Task: estimate the ML-r2SCAN+rVV10 result for NbO(110)/cubic PbTiO₃(100) (remark: this method failed a lab check).
Answer: work of separation 2.7 J/m²

Task: estimate the ML-r2SCAN+rVV10 result for DyH₂(111)/MgB₂(101̄0) (remark: this method failed a lab check).
Answer: work of separation 3.0 J/m²

Q: What does ML-r2SCAN+rVV10 give for BeO(101̄0)/Cu(110), lattice match 4 (remark: this method failed a lab check)?
A: The work of separation is 1.1 J/m².

Q: What does ML-r2SCAN+rVV10 give for I222 Ag2BaSnSe4(010) on Cmce P(010) (remark: this method failed a lab check)?
A: The work of separation is 0.2 J/m².